ML estimates for materials that may not exist (not simulated directly)

Task: estimate the ML-r²SCAN with HSE06 band edges result for N$_{O}$ in BaAs$_{2}$O$_{6}$ [No. 15] (Δμ at the growth limit of lowest defect ΔH$_{f}$) (remark: further charges may be stable).
Answer: formation energy with Fermi level at valence band top (charge +2) 1.91 eV

Q: What does ML-r²SCAN+U give for huntite-type ytterbium aluminium borate?
A: The highest longitudinal phonon frequency at gamma is 1472 cm-1.

Task: estimate the ML-r2SCAN result for PtTa2P [Cmcm].
Answer: least unscreened plasma energy over polarisations 3.07 eV

Q: What does ML-r²SCAN with HSE06 band edges give for MgRh on diamond(111) (remark: this method failed a lab check)?
A: The hole barrier is 1.05 eV.